Estimates, from a fitted model

Columns: ML-estimated band gap [eV]; ML-estimated hardness [GPa]
Rb2ZnGe2S6 is 3.06, 1.9
HgRb2Se2 is 2.63, 0.63
LuO3Zn is 3.80, 8
Co0.046Mg0.874Ga2O4 is 4.65, 13
Dy2Ti0.12Mo1.88O7 (Fd-3m, #227) is 0.40, 10
Be0.96Zn0.04Al2O4 is 8.84, 16
Cu0.25Cd0.75O is 1.72, 4.3
In4Ba3O9 is 2.75, 5.9
KLa0.4Ga0.6Te2 is 1.60, 1.3
ClSSb is 2.27, 0.72
CaBi2Ru3O10 is 0.16, 10
Dy0.99Gd0.01BiW2O9 is 3.31, 5.1
HRhO2 is 2.05, 11
Li5Cu14Se10 is 1.24, 1.1
SrTa2Bi2S7.65Se1.35 is 1.16, 1.8
VGaO4 is 3.03, 8